Estimates from a network trained on simulations for real and hypothetical materials.

ML-r2SCAN meta-GGA gives Co5Pd in C2/m an estimated E_gap of 0.00 eV.

ML-r2SCAN meta-GGA gives the (100) facet of BaCaGe in Pnma (from the bulk band edges) an IP of 1.97 eV.

ML-r2SCAN meta-GGA gives CoAuGe in P2_1/m an estimated E_gap of 0.00 eV.

ML-r2SCAN meta-GGA predicts that La2NiPd3Sn4 in P-4m2 has a ΔHf of -0.77 eV/atom.

ML-r²SCAN+U gives Cu3Cr2O8 in P-1 a hole eff. mass of 3.6 m₀.

ML-r2SCAN meta-GGA predicts that amorphous La57As35Ti8 oxide (remark: a learned potential made the glass) has a formation energy per atom of -3.06 eV/atom.

ML-r²SCAN with HSE06 band edges predicts that a substitutional Al impurity at the Mg site in MgSiP2 in I-42d (remark: further charges may be stable) has a (1+/0) thermodynamic transition level above the valence band edge of 1.95 eV.

ML-HSE06 hybrid DFT gives the (103) facet of Sr4Sb2Se in I4/mmm (from the bulk band edges) an IP of 2.45 eV.

ML-r²SCAN+rVV10 predicts that the (201) facet of CaRu2Ga in Pmma has a surface energy σ of 1.46 J m-2.

ML-HSE06 with spin–orbit coupling gives an Al0.8125Ga0.1875As0.875Sb0.125/In0.5Ga0.5As0.5P0.5 heterostructure on GaAs(001) (remark: this method failed a lab check) a CBO (In0.5Ga0.5As0.5P0.5 − Al0.8125Ga0.1875As0.875Sb0.125) of -0.27 eV.

ML-HSE06 hybrid DFT gives Ag3BiTe2 in P6_3/mmc an estimated E_gap of 0.00 eV.

ML-r²SCAN+rVV10 with HSE06 band edges predicts that the calcium sulfide (100)/tellurium dioxide (110) heterojunction has a VBO (CaS − TeO2) of 1.03 eV.

ML-r²SCAN, averaged at 300 K, over all directions gives Li3Zn2Hg2Al3S10 in C2 an average hole effective mass of 1.61 m₀.

ML-r²SCAN with HSE06 band edges gives a substitutional Sb impurity at the Mo site in SrMoO4 in I4_1/a (remark: further charges may be stable) a (0/1−) thermodynamic transition level above the valence band edge of 1.79 eV.

ML-r²SCAN with HSE06's shift gives glassy 67.5SiO2–27.8La2O3–4.6Al2O3 (mol%) (remark: a learned potential made the glass; this method failed a lab check) an estimated optical band gap Eg from the Tauc plot of 6.37 eV.

ML-r²SCAN+U predicts that TaMoO5 in Cm has a ΔHf of -2.52 eV/atom.

ML-r²SCAN+rVV10 predicts that glassy 67TeO2–33PbO (mol%) (remark: a learned potential made the glass) has a formation energy per atom of -1.16 eV/atom.

ML-r²SCAN with HSE06's shift gives amorphous Ti46Ga23Al16Ta15 oxide (remark: a learned potential made the glass; this method failed a lab check) an estimated optical band gap Eg from the Tauc plot of 4.25 eV.

ML-r²SCAN+U predicts that perovskite NaVF3 has an effective mass of electrons of 0.57 m₀.

ML-r²SCAN+U gives AlTi6SbO16 in P2 a bulk modulus B0 of 218 GPa.

ML-r²SCAN+rVV10 predicts that Ba3NI3 in C2/m has an effective mass of electrons of 0.68 m₀.

ML-r²SCAN+rVV10 with HSE06 band edges gives a substitutional Ca impurity at the Zn site in CdZnSe2 in Pmn2_1 (remark: further charges may be stable) a (0/1−) thermodynamic transition level above the valence band edge of 2.48 eV.

ML-r²SCAN+rVV10 with HSE06 band edges predicts that the zinc germanium phosphide (100)/lanthanum rhodate (110) heterojunction, coincidence cell 2 has a VBO (ZnGeP2 − LaRhO3) of 0.75 eV.

ML-r2SCAN meta-GGA gives ErAs on Si(110) an interfacial energy γ of 1.21 J m-2.

ML-r2SCAN meta-GGA predicts that glassy Fe52P26Si22 (remark: a learned potential made the glass) has a ρ of 6.07 g/cm3.

ML-r2SCAN meta-GGA predicts that a dilute N solute in Ta in Im-3m has a heat of solution with respect to the pure elemental solute of -0.73 eV.

ML-r2SCAN meta-GGA predicts that ZnRuSn4 in I4/mcm (remark: without LO-TO splitting) has a top zone-centre optical mode of 233 cm-1.

ML-r²SCAN+rVV10 gives Fr2AgBi in Cmcm a shear modulus G of 6.2 GPa.

ML-r2SCAN meta-GGA predicts that Sc2Ti5NbN8 in P6_3mc has an estimated E_gap of 0.00 eV.

ML-r2SCAN meta-GGA gives paired Cu-on-Ir and Ir-on-Cu antisites in Ti2IrPdCu2Ga2 in P-4m2 (charge: 0) a formation energy of a close antisite pair of -0.05 eV.

ML-HSE06 hybrid DFT predicts that a vacancy on the H sublattice in Mn(NH2)2 in P4_2/nmc (remark: further charges may be stable) has a (0/1−) thermodynamic transition level above the valence band edge of 2.05 eV.

ML-r2SCAN meta-GGA gives Ti4Ni2Sb in Fd-3m (remark: without LO-TO splitting) a top zone-centre optical mode of 305 cm-1.